Machine-learning estimates, not calculations

crystal; symmetry; system; functional; remark; thermodynamic 0/-1 level above the valence band [eV]
BN; F-43m; C_N-Sc_B complex; ML-predicted HSE06; shallow levels aren't counted; 1.61